Estimated by a model fitted to DFT

Pm-3m MgAu(110) on I4/mcm Ta2Si(211); surrogate r2SCAN+rVV10; work of interfacial separation 2.53 J m⁻²